{"compound": "CaLa2RuO6", "space_group": "C2/m", "method": "ML-r2SCAN+U", "electron effective mass along c [m₀]": 5.1}